ML-r²SCAN+rVV10 gives trigonal SrMg2As2(0001) on a tetragonal AgAlSe2(101) substrate an interface dipole of -1.17 eV.
ML-r²SCAN+rVV10 gives trigonal CaMg2As2(10-11) on an orthorhombic Sb2S3(100) substrate an interface dipole of -0.54 eV.
ML-r²SCAN+rVV10 predicts that trigonal La2O3(0001) on a trigonal CaI2(0001) substrate has an interface dipole of 0.27 eV.
ML-r²SCAN+rVV10 gives tetragonal TlInSe2(110) on a 4H SiC(11-20) substrate an interface dipole of -1.43 eV.
ML-r²SCAN+rVV10 predicts that I-42d MgGeAs2(001) on Fm-3m Ba2MgWO6(111) has an interface dipole of 3.00 eV.
ML-r²SCAN+rVV10 predicts that Pm-3m LaAlO3(110) on R-3 MgTiO3(01-12) has an interface dipole of 0.14 eV.
ML-r²SCAN+rVV10 gives cubic Au(111) on a monoclinic V2O5(001) substrate an interface dipole of -1.96 eV.
ML-r²SCAN+rVV10 gives Pna21 ZnGeN2(010) on Fddd RuGa2(010) an interface dipole of 0.07 eV.
ML-r²SCAN+rVV10 predicts that cubic SiGe(110) on an orthorhombic YScO3(001) substrate has an interface dipole of 2.19 eV.
ML-r²SCAN+rVV10 gives tetragonal LaSF(001) on a rhombohedral Sb2TeSe2(0001) substrate an interface dipole of 0.30 eV.
ML-r²SCAN+rVV10 gives cubic YPt3(111) on a tetragonal SnO2(110) substrate an interface dipole of -1.83 eV.
ML-r²SCAN+rVV10 predicts that tetragonal CdZnTe2(112) [zincblende (110)] on a monoclinic ScAl3N4(010) [wurtzite (11-20)] substrate has an interface dipole of 0.93 eV.
ML-r²SCAN+rVV10 gives hexagonal YCuO2(11-20) on a cubic AgI(100) substrate an interface dipole of -1.24 eV.
ML-r²SCAN+rVV10 gives hexagonal MoTe2(0001) on a cubic GaAs(111)B substrate an interface dipole of -0.62 eV.
ML-r²SCAN+rVV10 gives hexagonal Pd2Si(11-21) on a cubic FeSi(100) substrate an interface dipole of 0.44 eV.
ML-r²SCAN+rVV10 gives orthorhombic BaPdS2(110) on a trigonal CaMg2N2(0001) substrate an interface dipole of -0.14 eV.
ML-r²SCAN+rVV10 gives hexagonal WSe2(0001) on a monoclinic Bi2Se3O10(100) substrate an interface dipole of -0.18 eV.
ML-r²SCAN+rVV10 gives Cmcm TiSi2(010) on Fm-3m ZrO2(110), fit 2 an interface dipole of 1.36 eV.
ML-r²SCAN+rVV10 predicts that tetragonal Sr4As2O(001) on a trigonal Te(10-10) substrate has an interface dipole of -1.31 eV.
ML-r²SCAN+rVV10 predicts that P4/nmm LaCuOS(102) on I-42d AgInTe2(001) has an interface dipole of -1.35 eV.
ML-r²SCAN+rVV10 predicts that cubic Li2Te(110) on a rhombohedral Bi2Se3(0001) substrate has an interface dipole of -0.04 eV.
ML-r²SCAN+rVV10 gives Cmcm ZrSi2(010) on P63mc MgTe(11-20) an interface dipole of -0.68 eV.
ML-r²SCAN+rVV10 predicts that cubic NdCd(110) on a tetragonal CuGaS2(101) substrate has an interface dipole of -1.15 eV.
ML-r²SCAN+rVV10 gives cubic KI(100) on a tetragonal PbTiO3(210) substrate, coincidence cell 2 an interface dipole of -0.16 eV.
ML-r²SCAN+rVV10 gives cubic K2SnCl6(100) on a tetragonal AgAlTe2(101) substrate an interface dipole of -1.23 eV.
ML-r²SCAN+rVV10 predicts that P4/nmm BaHBr(001) on P42/nmc ZrO2(101) has an interface dipole of -0.12 eV.
ML-r²SCAN+rVV10 predicts that orthorhombic RuGa2(010) on a tetragonal Bi2O2Se(101) substrate has an interface dipole of 1.40 eV.
ML-r²SCAN+rVV10 gives tetragonal MnPt(001) on a cubic PbTe(100) substrate an interface dipole of 0.68 eV.
ML-r²SCAN+rVV10 predicts that trigonal SrMg2Sb2(10-11) on a cubic SnF3(100) substrate has an interface dipole of -0.99 eV.
ML-r²SCAN+rVV10 gives tetragonal Sr2TiO4(001) on a tetragonal Sr3Ti2O7(001) substrate an interface dipole of -0.17 eV.
ML-r²SCAN+rVV10 predicts that cubic SrN2O6(100) on a cubic Si(100) substrate, coincidence cell 3 has an interface dipole of -0.16 eV.
ML-r²SCAN+rVV10 gives cubic Cr(100) on a tetragonal ZnP2(001) substrate an interface dipole of -0.33 eV.